{"compound": "Ag(001) on TaB(101) (CrB structure)", "method": "ML-r²SCAN+rVV10", "remark": "this method failed a lab check", "work of separation [J/m²]": 2.5}